| Formula | Symmetry | Functional | Result |
|---|---|---|---|
| KGd(CO3)F2 | Ama2 | ML-r2SCANh | predicted bandgap energy 6.0 eV |
| CsLiMgSiS4 | I-4 | ML-r2SCAN+rVV10 | modulus of rigidity (G) 16 GPa |